Surrogate-model predictions

1. SiO2 (P3221), Au migration by the interstitial mechanism, α-quartz, charge +3: ML-r2SCAN migration barrier 0.7 eV
2. HfZrO4 (Pc), Cr at an interstitial site paired with an extra O atom between lattice sites at nearest-neighbour distance, an ordered alloy: ML-predicted HSE06 (remark: shallow levels aren't counted) transition level above valence band (+3/+2) 1.45 eV
3. crystalline InGaZnO4, with Ga and Zn ordered in rows, P on Zn's site next to Re on Zn's site: ML-predicted HSE06 binding energy when E_F lies at the valence band's top -3.07 eV
4. monoclinic ZrO2, Se_O-Cr_i pair: ML-HSE06 (remark: shallow levels aren't counted) E(-1/-2) − E_VBM 5.11 eV
5. polar orthorhombic HfO2, interstitial O in the first coordination shell of W on the Hf sublattice: ML-HSE06 (remark: shallow levels aren't counted) -1/-2 charge-state transition energy above the VBM 3.98 eV
6. wurtzite BeO (P63mc), complex of substitutional B on the Be sublattice and N at an O site: surrogate HSE06 complex binding energy with E_F at mid-gap 2.09 eV
7. wurtzite GaN, Mn_Ga-Mn_Ga pair: surrogate HSE06 binding energy (Fermi level at mid-gap) 0.56 eV
8. anatase TiO2, Pt on interstitial sites in charge state 0: estimated r2SCAN diffusion barrier 1.26 eV
9. CuAu-I ordered InGaAs2 (P-4m2), indium vacancy paired with a Mn_i interstitial, an ordered alloy: estimated HSE06 complex binding energy with E_F at mid-gap 2.23 eV
10. C-type Y2O3, substitutional Mn on the Y sublattice next to a Li_i interstitial: estimated HSE06 (remark: shallow levels aren't counted) transition level above valence band (+2/+1) 1.42 eV
11. AlN (P63mc), mobile interstitial Lu carrying total charge +3, wurtzite: ML-HSE06 long-range migration barrier 1.56 eV
12. β-Ga2O3 (C2/m), V_O-Li_i complex: estimated HSE06 (remark: shallow levels aren't counted) transition level above valence band (+3/+1) 2.39 eV
13. α-Al2O3, F on O's site next to interstitial O: estimated HSE06 (remark: shallow levels aren't counted) energy of the -1/-3 transition above the valence band top 8.06 eV
14. cubic GaAs, one Li atom in an interstitial position next to the S_As substitutional defect: estimated HSE06 (remark: shallow levels aren't counted) location of ε(+2/0) above the valence band edge 1.14 eV
15. 4H-SiC (P63mc), complex of substitutional oxygen on the carbon sublattice and an extra, interstitial chlorine atom: ML-HSE06 (remark: shallow levels aren't counted) ε(+1/-1) referenced to the valence band edge 2.94 eV
16. cubic CaF2, rhenium atom occupying a calcium site next to a Zn_Ca substitution: estimated HSE06 (remark: shallow levels aren't counted) -2/-3 ionization level above the VBM 8.82 eV